Mg2Ga2PN5 (P2_1) | ML-r2SCAN+rVV10 shifted to the HSE06 gap | direct absorption edge (α = 10 μm⁻¹): 5.4 eV
Ag2CdSiSe4 (Pmn2_1) | ML-r2SCAN shifted to the HSE06 gap | direct absorption edge (α = 10 μm⁻¹): 3.0 eV
Li2Ni5MnO8 (Immm) | ML-r2SCAN+U shifted to the HSE06 gap | direct absorption edge (α = 10 μm⁻¹): 3.6 eV
CoIn2ZrO6 (R3) | ML-r2SCAN+U shifted to the HSE06 gap | direct absorption edge (α = 10 μm⁻¹): 4.7 eV
GdS2Cl2 (P-1) | ML-r2SCAN+rVV10 shifted to the HSE06 gap | direct absorption edge (α = 10 μm⁻¹): 3.5 eV
Sn3Sb8PbO24 (R3m) | ML-r2SCAN shifted to the HSE06 gap | direct absorption edge (α = 10 μm⁻¹): 4.5 eV
Sr2LaInSe5 (Cmc2_1) | ML-r2SCAN+rVV10 shifted to the HSE06 gap | direct absorption edge (α = 10 μm⁻¹): 3.2 eV
Rb2Hg3GeP4 (C222) | ML-r2SCAN shifted to the HSE06 gap | direct absorption edge (α = 10 μm⁻¹): 2.1 eV
KBi(SO4)2 (P2_1/c) | ML-r2SCAN shifted to the HSE06 gap | direct absorption edge (α = 10 μm⁻¹): 6.0 eV
K2CuAuBr6 (I4/mmm) | ML-r2SCAN+rVV10 shifted to the HSE06 gap | direct absorption edge (α = 10 μm⁻¹): 0.7 eV
SrIrF6 (R-3) | ML-r2SCAN+U shifted to the HSE06 gap | direct absorption edge (α = 10 μm⁻¹): 4.9 eV
K6Sr9I6Br17Cl (C2/c) | ML-r2SCAN shifted to the HSE06 gap+SOC | direct absorption edge (α = 10 μm⁻¹): 5.7 eV
K12Rb8Se5O5 (P2_1) | ML-r2SCAN+rVV10 shifted to the HSE06 gap | direct absorption edge (α = 10 μm⁻¹): 3.8 eV
YBiCo2Se5 (Cc) | ML-r2SCAN+rVV10 shifted to the HSE06 gap | direct absorption edge (α = 10 μm⁻¹): 2.2 eV
NaLiBe3ZnCl10 (Cc) | ML-r2SCAN shifted to the HSE06 gap | direct absorption edge (α = 10 μm⁻¹): 7.4 eV
Ba2OBr2 (Ibam) | ML-r2SCAN+rVV10 shifted to the HSE06 gap | direct absorption edge (α = 10 μm⁻¹): 5.9 eV
Ra2AsBr (R-3m) | ML-r2SCAN+rVV10 shifted to the HSE06 gap | direct absorption edge (α = 10 μm⁻¹): 2.4 eV
C2H6HgFO4S2 (P21/c) | ML-r2SCAN+rVV10 shifted to the HSE06 gap | direct absorption edge (α = 10 μm⁻¹): 5.7 eV
ZnNa(SiO4)2 (R3m) | ML-r2SCAN+U shifted to the HSE06 gap | direct absorption edge (α = 10 μm⁻¹): 5.7 eV
KLi2SbCl8 (P-1) | ML-r2SCAN+rVV10 shifted to the HSE06 gap | direct absorption edge (α = 10 μm⁻¹): 3.3 eV
AuBTeS (R3c) | ML-r2SCAN shifted to the HSE06 gap | direct absorption edge (α = 10 μm⁻¹): 2.4 eV
Na2RbGe2Br7 (P-42m) | ML-r2SCAN+rVV10 shifted to the HSE06 gap | direct absorption edge (α = 10 μm⁻¹): 2.8 eV
NaLiCa4Cu2Se2S4 (P-1) | ML-r2SCAN shifted to the HSE06 gap | direct absorption edge (α = 10 μm⁻¹): 3.8 eV
Bi2FeScO6 (P21) | ML-r2SCAN shifted to the HSE06 gap | direct absorption edge (α = 10 μm⁻¹): 4.0 eV